formula; space group; functional; atomization energy per atom [eV atom⁻¹]
Ba4Ga9TePd8Rh; P4/nmm; ML-r2SCAN; 3.99
Pt3Pd2Ge; Cmmm; ML-r2SCAN; 5.09
Zn5Si2Te2; Cmce; ML-r2SCAN+rVV10; 2.62
Si8Au8CBr8N7; C2/m; ML-r2SCAN+rVV10; 4.41
RhGa2; Pbam; ML-r2SCAN; 4.29
CsK3YNb10Ga2P5; P3m1; ML-r2SCAN; 4.94
ScMnFe2Sn2S8; Imma; ML-r2SCAN; 4.17
Ba3SrTa2O9; P-3m1; ML-r2SCAN; 6.56
Mg5TeI7N10; P1; ML-r2SCAN+rVV10; 3.28
CuInAlTe4; I-4; ML-r2SCAN+rVV10; 3.25
Ir2Zn; P-3m1; ML-r2SCAN; 5.36
C22H24Sb4O8; P-1; ML-r2SCAN+rVV10; 4.77